Task: estimate the ML-hybrid DFT (HSE06) result for F on O's site in Pb5Ti5O14 (space group P1) (remark: further charges may be stable).
Answer: (+/0) CTL above the VBM 0.91 eV

Task: estimate the ML-r²SCAN with HSE06 band edges result for Zr on O's site in InO (space group I4/mmm) (remark: further charges may be stable).
Answer: (+/0) CTL above the VBM 1.23 eV

Q: What does ML-hybrid DFT (HSE06) give for Zn on Mg's site in MgCdTe2 (space group I-42d) (remark: further charges may be stable)?
A: The (+/0) CTL above the VBM is 0.01 eV.

Task: estimate the ML-r²SCAN with HSE06 band edges result for a Se-on-Y antisite defect in LiYUSe4 (space group #74) (remark: further charges may be stable).
Answer: (+/0) CTL above the VBM 0.70 eV